Approximate values from a learned model for known or invented materials

Calculations on TiN(001) bonded to AlF<sub>3</sub>(01−12) (rhombohedral trifluoride structure) with ML-r2SCAN+rVV10 (remark: this method failed a lab check) yield an interfacial cleavage energy of 0.6 J/m2. With ML-r2SCAN+rVV10, we obtain for Rh(001) on N-ended Ta2N(−12−11) (ε-Fe2N structure) (remark: this method failed a lab check) an interfacial cleavage energy of 4.7 J/m2. With ML-r2SCAN+rVV10, we obtain for Pd(001) bonded to HfSiO<sub>4</sub>(100) (zircon structure) (remark: this method failed a lab check) an interfacial cleavage energy of 1.1 J/m2. With ML-r2SCAN+rVV10, we obtain for Ag(111) bonded to HfSi(111) (FeB structure) (remark: this method failed a lab check) an interfacial cleavage energy of 2.2 J/m2.